Estimated by a model fitted to DFT

At the ML-r2SCAN+rVV10 level, R-3 Mo3Te4(10-11) on I4/mcm W5Si3(100) shows an ideal work of separation of 1.54 J m-2.
At the ML-r2SCAN+rVV10 level, an orthorhombic Zn2SnO4(001) [spinel (100)]/rhombohedral CuGaO2(01-12) junction shows an ideal work of separation of 1.7 J m-2.
According to ML-r2SCAN+rVV10, a cubic Fe4N(100)/orthorhombic YGe(001) junction has an ideal work of separation of 2.77 J m-2.
According to ML-r2SCAN+rVV10, Cmcm NiB(010) on Pm-3m KZnF3(100) (remark: this method failed a lab check: work of separation) has an ideal work of separation of 1.04 J m-2.